Compound	Symmetry	Case	Functional	Work function φ [eV]
ThSc4O	Cmcm	(131) surface	ML-r²SCAN	3.33
monoclinic Sr2PtAu intermetallic	P21/m	(001)-oriented surface	ML-r²SCAN	2.18